Estimated by a model fitted to DFT

[ML-estimated HSE06] hexagonal La2O3 (P-3m1), Be on the La site beside an As_La substitution (remark: shallow levels aren't counted): energy of the +3/+2 transition above the valence band top = 0.98 eV
[surrogate r2SCAN] bulk hexagonal BN, diffusing K interstitials carrying total charge +1: diffusion barrier = 0.29 eV
[ML-r2SCAN] BAs (F-43m), +1 state of Ni atom at an interstitial site, zinc-blende: diffusion barrier = 1.27 eV
[ML-estimated HSE06] rutile TiO2 (P42/mnm), Br_O-C_O pair (remark: shallow levels aren't counted): +5/+1 charge-state transition energy above the VBM = 2.55 eV